Estimated by a model fitted to DFT

{"compound": "monoclinic Ni3Sn4(001)/orthorhombic NiB(111) interface", "method": "estimated r²SCAN+rVV10", "work of separation [J/m²]": 2.3}
{"compound": "rhombohedral Ti2O3(11-20)/hexagonal Hf2S(0001) interface", "method": "estimated r²SCAN+rVV10", "work of separation [J/m²]": 2.9}
{"compound": "NiAl(110)/PtSi(210)", "method": "estimated r²SCAN+rVV10", "remark": "this method has passed no lab check, and failed one on pairs that react", "work of separation [J/m²]": 2.5}
{"compound": "tetragonal NbAs(103)/orthorhombic LaRh(111) interface", "method": "estimated r²SCAN+rVV10", "work of separation [J/m²]": 2.2}
{"compound": "tetragonal PdHg(101)/cubic Co(110) interface", "method": "estimated r²SCAN+rVV10", "work of separation [J/m²]": 2.7}
{"compound": "Pm-3m ScAl3(100) on P-3m1 Sc2C(0001)", "method": "estimated r²SCAN+rVV10", "work of separation [J/m²]": 3}
{"compound": "cubic HoS(100)/cubic LiCl(100) interface", "method": "estimated r²SCAN+rVV10", "remark": "this method failed a lab check: work of separation", "work of separation [J/m²]": 0.5}
{"compound": "P63/mmc Hf(0001) on P6/mmm NbAu2(11-20)", "method": "estimated r²SCAN+rVV10", "work of separation [J/m²]": 4.4}
{"compound": "Pm-3m PdCu3(110) on P4/mmm CuAu(110)", "method": "estimated r²SCAN+rVV10", "work of separation [J/m²]": 3.1}
{"compound": "C2/m Ca3V2O8(100) on Pmc21 InGaN2(110) [wurtzite (10-10)]", "method": "estimated r²SCAN+rVV10", "work of separation [J/m²]": 1.8}
{"compound": "Pm-3m AuZn(100) on R-3m AgScO2(01-12)", "method": "estimated r²SCAN+rVV10", "remark": "this method failed a lab check: work of separation", "work of separation [J/m²]": 1.5}
{"compound": "hexagonal Ti3Al(10-10)/orthorhombic MoP2(111) interface", "method": "estimated r²SCAN+rVV10", "work of separation [J/m²]": 3.8}
{"compound": "hexagonal Co(0001)/rhombohedral BaGeF6(11-20) interface", "method": "estimated r²SCAN+rVV10", "remark": "this method failed a lab check: work of separation", "work of separation [J/m²]": 0.4}
{"compound": "hexagonal Ti(0001)/cubic Co2MnSn(100) interface", "method": "estimated r²SCAN+rVV10", "work of separation [J/m²]": 5.3}
{"compound": "cubic CuCl(110)/rhombohedral GaF3(01-12) interface", "method": "estimated r²SCAN+rVV10", "work of separation [J/m²]": 0.5}
{"compound": "trigonal GeO2(01-11)/cubic Bi4Si3O12(110) interface", "method": "estimated r²SCAN+rVV10", "work of separation [J/m²]": 1.6}